Surrogate-model predictions

compound & symmetry & system & theory & result \\
\hline
beta-Ga₂O₃ & - & complex of a Mo substitutional on Ga and a Ga vacancy defect (Mo(Ga)–Vac(Ga)) & ML-predicted HSE06 & binding energy of the complex for neutral defects (energy cost of separating the pair) 4.72 eV \\
HfZrO4 & Pc & Re on Zr's site next to interstitial O, an ordered alloy & estimated HSE06 & binding energy of the complex for Fermi level at the host's own trapped hole's level (energy cost of separating the pair) -1.11 eV \\
diamond cubic Si & - & complex of interstitial Fe and interstitial Si (Feᵢ–Siᵢ) & surrogate HSE06 & binding energy of the complex for Feᵢ[0] + Siᵢ[0] → (Feᵢ–Siᵢ)[0] (energy cost of separating the pair) 1.55 eV \\
bixbyite In2O3 & Ia-3 & Ca on In's site next to P on In's site & ML-estimated HSE06 & binding energy of the complex for n-type limit, EF = Ec (energy cost of separating the pair) 1.08 eV \\